CsNa2PO4 (I-42m) by ML-r2SCAN+rVV10 → effective electron mass in the c direction 0.5 m0
KTmZnSe3 (R3) by ML-r2SCAN+rVV10 → effective electron mass in the c direction 1.2 m0
Co2(TeO4)3 (Cmce) by ML-r2SCAN+U → effective electron mass in the c direction 3 m0
Sr2TeF2 (I4/mmm) by ML-r²SCAN → effective electron mass in the c direction 1.9 m0
KNpI6 (P-31m) by ML-r2SCAN+rVV10 → effective electron mass in the c direction 2.6 m0
ordered BiSI0.5Cl0.5 (P1) by ML-r2SCAN+rVV10 → effective electron mass in the c direction 1.3 m0
orthorhombic Lu2Mo3O12 by ML-r²SCAN → effective electron mass in the c direction 2.2 m0
Sr15CaGa2As14S (P-4m2) by ML-r2SCAN+rVV10 → effective electron mass in the c direction 0.6 m0